Surrogate-model predictions for real and hypothetical materials

Compound; Space group; Functional; Remark; Result
ZnAlMoO4; R3m; ML-HSE06; -; predicted Eg 2.7 eV
melt-quenched amorphous Si₀.₈₇Ti₀.₁₃O₁.₀₆N₀.₆₂; -; ML-r2SCAN; a learned potential made the glass; energy of formation -2.2 eV/atom
amorphous SiO₂/HfO₂ with a mixed-oxide dipole layer (75% C, 25% Mg); -; ML-r2SCAN; "a learned potential made the glass; this method failed a lab check; the HfO2 is largely crystalline"; gate threshold voltage shift -0.54 V
melt-quenched amorphous Se₇₂Si₂₈; -; ML-r²SCAN+D3; a learned potential made the glass; energy of formation -0.3 eV/atom